crystal	space group	case	method	lattice thermal conductivity (c) [W/(m K)]
Ta2Hf4Li8Sr7N16	#13	at 300 K	ML-r²SCAN	2.7
Bi2O6Te	#15	at 300 K	ML-r²SCAN	2.3
TiGeO4	#65	at 300 K	ML-r²SCAN	27
SbS5	C2	at 300 K	ML-r2SCAN+rVV10	1.1
CoVTeO6	P-31c	at 300 K	ML-r2SCAN+U	5
Sn3Ni4Mn3Mg6O24	#2	at 300 K	ML-r2SCAN+U	9
CrDy2TeO8	#65	at 300 K	ML-r²SCAN	14
lead metavanadate (PbV2O6)	#162	at 300 K	ML-r²SCAN	1.5
PdCdTeO6	#163	at 300 K	ML-r²SCAN	6
At2BrF	#138	at 300 K	ML-r2SCAN+rVV10	0.9
Sr2CaSi3O9	#2	at 300 K	ML-r²SCAN	2.1
CoMnCa2O5	#62	at 300 K	ML-r2SCAN+U	4
GdP5	#11	at 300 K	ML-r²SCAN	7
Y2BiO4F	#145	at 300 K	ML-r²SCAN	1.7
gold(I) iodide (AuI)	#138	at 300 K	ML-r2SCAN+rVV10	0.4
Cd2PdO4	Fddd	at 300 K	ML-r2SCAN+rVV10	8